an iridium(111) coating on zirconium nitride (001) was studied in ML-r2SCAN+rVV10 (remark: this method failed a lab check), where its work of interfacial separation per unit area equals 3.91 J m⁻². Within ML-r²SCAN, Zn24C9N4 (#164) is found to have a predicted energy gap of 0.00 eV. Within an ML model of the study of adsorption in HSE06 (starting from r2SCAN's structures), Hf3AlN2 (10-11) (#194) is found to have an E_ad of H using HSE06 of -1.25 eV. bilayer SnSeS was studied in ML-r2SCAN+rVV10 (remark: this method failed a lab check), where its separation work equals 0.250 J m⁻². Within ML-HSE06, amorphous aluminum silicon oxynitride (Si/(Al+Si) = 0.37, N/(N+O) = 0.11) (remark: a learned potential made the glass) is found to have a predicted gap with tail states of 4.70 eV. the interface of InP0.875As0.125 with Mg0.6875Zn0.3125Se, (001) orientation, at the in-plane lattice constant of GaSb was studied in ML-HSE06+SOC (remark: this method failed a lab check), where its valence band offset E_v(InAs0.125P0.875) − E_v(Zn0.3125Mg0.6875Se) equals 1.02 eV. Within ML-r2SCAN+D4, Sc2Ge4Se5S2 (#65) is found to have a predicted energy gap of 0.34 eV. bilayer As2SO6 was studied in ML-r2SCAN+rVV10 (remark: this method failed a lab check), where its separation work equals 0.315 J m⁻². a-Se0.48Ga0.31As0.21 was studied in ML-r²SCAN (remark: a learned potential made the glass), where its static relative permittivity equals 12.3. VTlCs2OF5 (#107) was studied in ML-r2SCAN+U, where its predicted energy gap equals 2.56 eV. BaB4N5H (#14) was studied in ML-r²SCAN (remark: without LO-TO splitting), where its ω_max(Γ) equals 3142 cm-1. PdMn2Ge4 (#166) was studied in ML-r²SCAN, where its G equals 41.1 GPa. Within ML-r²SCAN, BiInIr2Nb2 (#122) is found to have an ε(0) of 32.9. Within ML-HSE06, Tc3WTe2Se6 (#156) is found to have a predicted energy gap of 0.76 eV. the ScPd3(110)/monoclinic alumina(100) contact was studied in ML-r2SCAN+rVV10 with HSE06 band edges (remark: this method failed a lab check), where its electron injection barrier equals 2.17 eV. La4O4Se3(100) on a potassium magnesium fluoride (110) substrate, fit 2 was studied in ML-r2SCAN+rVV10 with HSE06 band edges, where its valence band offset E_v(La4O4Se3) − E_v(KMgF3) equals 5.33 eV. Within ML-r²SCAN, a neutral Mg-site vacancy in PtMgSi (#189) (magnesium chemical potential at its upper limit) is found to have a formation enthalpy of 1.74 eV. a-Se0.39Ga0.35Te0.19Pa0.07 was studied in an ML model of a learned potential, where its ρ equals 4.78 g/cm3. amorphous silicon tantalum aluminum oxynitride (Ta/(Si+Ta+Al) = 0.31, Al/(Si+Ta+Al) = 0.27, N/(N+O) = 0.15) was studied in ML-r²SCAN (remark: a learned potential made the glass), where its ΔE_f equals -2.63 eV atom⁻¹. Within ML-r2SCAN+rVV10, quasi-harmonic to first order, Na3Mn2Ag33P20 (P3m1) is found to have a r²SCAN orientation-averaged coefficient of linear thermal expansion at 300 K of 16.0 10⁻⁶/K. Within ML-HSE06 on a learned potential's paths, vacancy-mediated O self-diffusion in BeBaO2 (#69) (ion charge: -2, path: the easiest) is found to have a migration barrier of 0.54 eV. PuU2Rb2S6 (#12) was studied in ML-r2SCAN+rVV10, where its E_f equals -1.85 eV atom⁻¹. The (100) surface of LiSeH (Ama2) was studied in ML-r²SCAN, where its ionization energy equals 5.56 eV. NbGa3(001) deposited on nickel(110) was studied in ML-r2SCAN+rVV10 (remark: this method failed a lab check), where its interface separation energy equals 4.04 J m⁻². Within ML-r²SCAN, GaZn5Y6 (#107) is found to have a bulk resistivity at room temperature of 61 uOhm cm. RhAl4Ca (#51) was studied in ML-PBEsol, where its bulk modulus B_0 equals 79 GPa. the Sc5Sn3–SiGe(110) interface was studied in ML-r²SCAN, where its specific interfacial energy equals -0.14 J m⁻². barium hexafluorogermanate (11-20) on a RbLuS2(10-14) substrate was studied in ML-r2SCAN+rVV10 with HSE06 band edges, where its valence band offset E_v(BaGeF6) − E_v(RbLuS2) equals -5.59 eV. Within ML-r2SCAN+rVV10, SnCaTe2 (#15) is found to have a bulk modulus B_0 of 41.1 GPa. Within an ML model of the study of adsorption in HSE06+D4 (starting from r2SCAN+rVV10's structures), HgAg2GeTe2Se2 (100) (#5) is found to have a ΔE_ads(CO) at the HSE06-D4 level of -0.23 eV. Al0.9375Ga0.0625Sb/Al0.5625Ga0.4375As0.4375Sb0.5625 on GaSb(001) was studied in ML-HSE06+SOC (remark: this method failed a lab check), where its valence band offset E_v(Al0.9375Ga0.0625Sb) − E_v(Al0.5625Ga0.4375As0.4375Sb0.5625) equals -0.04 eV. CaZr0.5Ge0.5O3/YScO3 on SrTiO3(001) was studied in an ML model of a dielectric-dependent hybrid+SOC (remark: this method failed a lab check), where its conduction band offset E_c(YScO3) − E_c(CaZr0.5Ge0.5O3) equals 0.74 eV.